These calculated values have been blurred a little, so none is exact

Formula, Case, Functional, Remark, Result
4H-SiC, vacancy left by a missing C atom directly beside a single B atom replacing Si, approximate HSE06, -, +1/0 transition level relative to the CBM (downward) 1.31 eV
α-quartz SiO2, interstitial O atom with the C_Si substitutional defect as its nearest neighbour, approximate HSE06, C_Si–O_i(-2) is lower with its parts further apart, distance of the 0/-2 level below the conduction band 2.83 eV